Machine-learning estimates (not calculations).

| Formula | Space group | Case | Functional | Remark | Result |
|---|---|---|---|---|---|
| a-Sn₆Ti₅B₂₈S₆₁ | - | - | ML-r2SCAN with HSE06's shift | a learned potential made the glass; this method failed a lab check | predicted Tauc gap 2.06 eV |
| trigonal GaAsO₄(011̄2) deposited on orthorhombic AuSn₄(010) | - | - | ML-r2SCAN+rVV10 | this method failed a lab check | work of separation 0.82 J/m² |
| Na2LiCe3S6 | C2/m | - | ML-r2SCAN, quasi-harmonic to first order | - | mean linear thermal expansion at 300 K by r2SCAN 18.9 10⁻⁶/K |
| Al₃Ga₄MoIr₂O₁₈ | P6̄c2, hexagonal | - | ML-r2SCAN+U | - | predicted band gap 0.07 eV |
| a-Mo₁₉Si₅₆N₇H₁₈ (2.508 g/cc) | - | - | ML-r2SCAN+rVV10 | a learned potential made the glass | formation energy -0.01 eV/atom |
| YGa₂/6H-SiC(0001) metal-semiconductor junction | - | - | ML-DFT (r2SCAN) | - | interface energy 1.73 J/m² |
| Mn₂WO₄ | C2/c, monoclinic | O vacancy | ML-hybrid DFT (HSE06) | further charges may be stable | transition level above valence band (0/-1) 1.52 eV |
| TiNbAl2Fe2Os2 | Pmm2 | - | ML-DFT (r2SCAN) | - | formation energy -0.42 eV per atom |